Machine-learning estimates, not calculations

ML-estimated HSE06 predicts that Hf on Al's site next to P on Al's site in rhombohedral LaAlO3 [R-3c] has a binding energy E_b for (Hf_Al–P_Al)^{+1} from Hf_Al^{+1} + P_Al^{0} (positive means attraction) of 0.3 eV.
ML-estimated HSE06 gives an aluminum substitutional on germanium adjacent to an interstitial fluorine atom in rutile germanium(IV) oxide (remark: shallow levels aren't counted) an acceptor ionization energy (0/-1) of 1.03 eV.
estimated r2SCAN predicts that Mn migration by the vacancy mechanism in In2O3 [Ia-3] (bixbyite, on In's site, paired with a vacancy of In, charge -3) has a migration barrier of 2.06 eV.
ML-predicted HSE06 predicts that Hf on Zn's site next to a vacancy of Zn in zinc-blende ZnS [F-43m] has a binding energy E_b for Fermi level in the middle of the gap (positive means attraction) of 1.9 eV.
surrogate HSE06 gives a gallium substitutional on sulfur adjacent to a tungsten vacancy in 2H-tungsten(IV) sulfide [P63/mmc] (remark: shallow levels aren't counted) a (-1/-2) thermodynamic transition level above the valence band edge of 1.32 eV.
estimated HSE06 gives bismuth on a lattice site adjacent to vanadium on a lattice site in cubic diamond (carbon) a binding energy E_b for (Bi_C–vanadium_C)^{0} from Bi_C^{0} + vanadium_C^{0} (positive means attraction) of 2.72 eV.
surrogate HSE06 predicts that a magnesium substitutional on hafnium adjacent to a phosphorus substitutional on hafnium in monoclinic hafnium(IV) oxide [P21/c] has a binding energy E_b for neutral pair from neutral constituents (positive means attraction) of 3.58 eV.
ML-predicted HSE06 gives a tellurium substitutional on nitrogen adjacent to an aluminum vacancy in 2H-aluminium nitride (remark: shallow levels aren't counted) a (+2/+1) thermodynamic transition level above the valence band edge of 1.42 eV.
surrogate HSE06 predicts that migration of the arsenic interstitial in fluorite-type calcium difluoride [Fm-3m] (1- charge state) has a migration barrier of 0.71 eV.
ML-estimated HSE06 predicts that a calcium substitutional on silicon adjacent to an interstitial fluorine atom in low quartz (silicon(IV) oxide) (remark: shallow levels aren't counted) has a (+2/+1) thermodynamic transition level below the conduction band edge of 7.51 eV.
estimated HSE06 gives a boron substitutional on gallium adjacent to a silicon substitutional on gallium in β-gallium sesquioxide [C2/m] a binding energy E_b for Fermi level at the host's own trapped hole's level (positive means attraction) of -0.13 eV.
ML-predicted HSE06 predicts that a manganese substitutional on scandium adjacent to a silicon substitutional on oxygen in cubic scandium sesquioxide [Ia-3] has a binding energy E_b for (Mn_Sc–Si_O)^{+6} from Mn_Sc^{0} + Si_O^{+6} (positive means attraction) of 1.35 eV.